Q: What does ML-r2SCAN give for rhombohedral Ta2V3Os (R-3m, No. 166)?
A: The ν is 0.319.

Q: What does ML-r2SCAN give for ScVB4 (P6/mmm)?
A: The ν is 0.127.

Task: estimate the ML-r2SCAN result for tetragonal Sc3Ir2Ni (P4/mmm, No. 123).
Answer: ν 0.308

Task: estimate the ML-r2SCAN result for tetragonal Hf3Ge2Co (P4/mmm, No. 123).
Answer: ν 0.287